A fitted model's guesses:

Calculations on La9Be2Al12ZnRu (R3) with ML-DFT (PBEsol) yield a modulus of rigidity of 37 GPa.
With ML-DFT (r2SCAN), we obtain for Rb3Na9Se4O12F12 (Pmm2) a modulus of rigidity of 16 GPa.
Calculations on Ir2O2F3 (C2/c) with ML-DFT (r2SCAN) yield a modulus of rigidity of 60 GPa.
With ML-r2SCAN+rVV10, we obtain for CsHf2PTe2 (P4) a modulus of rigidity of 25 GPa.
Calculations on Mo2CrB2 (P4/mbm) with ML-DFT (r2SCAN) yield a modulus of rigidity of 202 GPa.
With ML-r2SCAN+rVV10, we obtain for Ni6ZnGe (P-6m2) a modulus of rigidity of 80 GPa.
With ML-r2SCAN+rVV10, we obtain for Sr11Ce3ThS25 (Pna21) a modulus of rigidity of 26 GPa.
Calculations on RbGeO(OH)3 (R-3) with ML-r2SCAN+rVV10 yield a modulus of rigidity of 16 GPa.
With ML-DFT (r2SCAN), we obtain for KNa(OH)2 (P21/m) a modulus of rigidity of 15 GPa.
Calculations on Zr5Al5V11 (P21/c) with ML-DFT (r2SCAN) yield a modulus of rigidity of 55 GPa.
Calculations on La2HfNiSi4 (Amm2) with ML-DFT (r2SCAN) yield a modulus of rigidity of 67 GPa.
Calculations on RhPd14Zn (Amm2) with ML-DFT (r2SCAN) yield a modulus of rigidity of 52 GPa.